Within ML-r2SCAN meta-GGA, Fe81W15Mo4 amorphous alloy (at.%) (remark: a learned potential made the glass) is found to have a density of 10.07 g cm⁻³.